La$_{3}$Se$_{4}$/AlN(000$\bar{1}$) stack / ML-r2SCAN with HSE06 band edges (remark: this method failed a lab check) / electron barrier: 2.89 eV
Na3AuTe2 in R-3c, no. 167 / ML-r²SCAN / bulk modulus: 20.3 GPa
Ca3Ag4I10 in P-1 / ML-r2SCAN+rVV10 / electron effective mass: 0.41 m_e
1L BiOCl on a CoSi$_{2}$(111) electrode / ML-r2SCAN+rVV10 with HSE06 band edges (remark: this method failed a lab check) / electron barrier: 0.24 eV
Fm-3m LiBr(100) on P4/nmm SnO(001) / ML-r2SCAN+rVV10 with HSE06 band edges / valence offset (film less substrate): -2.77 eV
TlAsS$_{2}$O$_{2}$ in C222 / ML-HSE06 with spin-orbit coupling where it matters, over all directions / electron effective mass: 0.62 m_e
amorphous Si55Sr23Al22 oxide / ML-r²SCAN (remark: a learned potential made the glass) / formation energy: -3.09 eV/atom
LaY$_{2}$GaO$_{6}$ in Pmmm / ML-r²SCAN / formation energy: -3.32 eV/atom
junction between KNb$_{0.5}$Ta$_{0.5}$O$_{3}$ and NaNbO$_{3}$ on a (001) CaTiO$_{3}$ substrate / an ML model of a dielectric-dependent hybrid with spin–orbit coupling (remark: this method failed a lab check) / hole barrier from the first layer into the second: 0.07 eV
Ag$_{2}$CdSiS$_{4}$ in Pc, cadmium vacancy defect, defect formation energy minimized over growth conditions / ML-r2SCAN with HSE06 band edges (remark: further charges may be stable) / formation energy with Fermi level in mid gap: 0.70 eV
glassy Al$_{0.46}$Zn$_{0.27}$Ti$_{0.16}$Si$_{0.11}$O$_{1.5}$ / ML-r2SCAN+rVV10 (remark: a learned potential made the glass) / density: 3.68 g/cm³
amorphous Hf0.9P0.1O2.05 on 4H-SiC / ML-r2SCAN with hybrid band edges (remark: a learned potential made the glass; this method failed a lab check) / electron barrier: 1.18 eV
Zn3SeS2 in I-4m2 / ML-r2SCAN+rVV10 / bulk modulus: 76 GPa
CaLi$_{2}$ZrN$_{4}$ in P2/c, (001)-oriented surface / ML-r²SCAN / surface energy: 0.81 J/m2
Cs$_{2}$ThAt$_{6}$ in Fm$\bar{3}$m / ML-r2SCAN+rVV10 / bulk modulus: 12.5 GPa
Sn$_{11}$AsPSe$_{7}$S$_{2}$ in C2/m / ML-r2SCAN+rVV10 / predicted band gap: 0.00 eV